# Approximate values from a learned model for materials that may not exist

We ran ML-HSE06 + spin-orbit coupling on AlP/Al0.25Ga0.75P on Al0.9375Ga0.0625P(001) (remark: this method failed a lab check) and found that its conduction band step from AlP to Al0.25Ga0.75P is 0.4 eV.

When Ca9Pd2Pr (10-10) [P6_3/mmc, hexagonal] is calculated with ML-RPBE, the E_ad of H using RPBE is -0.7 eV.

When Cr3Ga on GaAs(001) is calculated with ML-r2SCAN meta-GGA, the interfacial energy σ is 1.7 J/m^2.

We ran an ML model of a dielectric-dependent hybrid + spin-orbit coupling on the KNbO3/BaHfxSn1−xO3 (x = 0.75) interface (substrate: LaScO3(001)) (remark: this method failed a lab check) and found that its valence band step from BaHf0.75Sn0.25O3 to KNbO3 is 0.6 eV.

When the HfGe2–CdS(0001) interface is calculated with ML-r2SCAN meta-GGA, the interfacial energy σ is -0.8 J/m^2.

We ran ML-r²SCAN+D3 on melt-quenched amorphous As22Se49S29 (at.%) (remark: a learned potential made the glass) and found that its estimated electronic gap not counting tail states is 1.8 eV.

We ran ML-r²SCAN with HSE06 band edges on an Al substitutional on Si in wurtz-stannite HgCu2SiS4 (defect formation energy minimized over growth conditions) (remark: further charges may be stable) and found that its defect formation energy with E_F halfway between the VBM and CBM is 0.3 eV.

When Cu(111) on a SrSnO3(001) (orthorhombic perovskite type) substrate is calculated with ML-r²SCAN+rVV10 (remark: this method failed a lab check), the work of separation W_sep is 1.5 J/m^2.

When the MgIn–c-BN(001) interface is calculated with ML-r²SCAN with HSE06 band edges (remark: this method failed a lab check), the n-type SBH is 3.0 eV.

When O vacancy in MgSeO4 [Pnma] is calculated with ML-HSE06 hybrid DFT (remark: further charges may be stable), the charge-state transition level (+/0) referenced to the VBM is 1.3 eV.

When Ho2OCl2 [P-3m1, trigonal] is calculated with ML-r2SCAN meta-GGA, the B_0 is 32 GPa.

When Al3MgBO7 [Cmcm, orthorhombic] (temp. 300 K) is calculated with ML-r²SCAN+rVV10, the κ_lat without phonon-isotope scattering is 19 W/(m K).

We ran ML-RPBE on the (011) surface of Ni3B [Pnma] and found that its E_ad of H using RPBE is -0.5 eV.

We ran ML-HSE06 hybrid DFT on melt-quenched amorphous Ge15As32Sb13Te24Se16 (at.%) (remark: a learned potential made the glass) and found that its estimated electronic gap not counting tail states is 1.5 eV.

We ran ML-BEEF-vdW, on RPBE's structures on Ta2Zr3Si3 (10-10) [P6_3/mcm, hexagonal] and found that its F adsorption energy (BEEF-vdW) is -2.4 eV.

We ran ML-r²SCAN+rVV10 with HSE06 band edges on the body-centered cubic Mo(110)/cubic InP(100) contact (remark: this method failed a lab check) and found that its n-type SBH is 0.6 eV.

When BiRh6Mg5 (111) [Cmmm, orthorhombic] is calculated with ML-r2SCAN meta-GGA, the surface energy is 1.8 J/m^2.

We ran ML-r²SCAN+rVV10 on the cubic LaP(100)/rhombohedral Bi2Te3(0001) interface (remark: this method failed a lab check) and found that its work of separation W_sep is 0.5 J/m^2.

We ran ML-DFT (PBEsol) on GdLaSiO5 [P2_1/c, monoclinic] (remark: without LO-TO splitting) and found that its ω_max(Γ) is 948 1/cm.

When SrZr0.75Ge0.25O3/BaTi0.5Ge0.5O3 on SrSnO3(001) is calculated with an ML model of a dielectric-dependent hybrid + spin-orbit coupling (remark: this method failed a lab check), the conduction band step from SrZr0.75Ge0.25O3 to BaTi0.5Ge0.5O3 is -1.4 eV.

When the tetragonal Ti5Si4(100)/orthorhombic BaCeO3(010) contact is calculated with ML-r²SCAN+rVV10 with HSE06 band edges (remark: this method failed a lab check), the n-type SBH is 0.8 eV.

When a Br substitutional on O in α-lithium oxide is calculated with ML-r²SCAN with HSE06 band edges (remark: further charges may be stable), the charge-state transition level (+/0) referenced to the VBM is 6.2 eV.

When the Ge/InxGa1−xAs (x = 0.125) interface (substrate: GaAs(001)) is calculated with ML-HSE06 + spin-orbit coupling (remark: this method failed a lab check), the conduction band step from Ge to In0.125Ga0.875As is -0.1 eV.

We ran ML-r2SCAN meta-GGA on SmMg8InPPt3 [C2/m, monoclinic] and found that its shear modulus G is 34 GPa.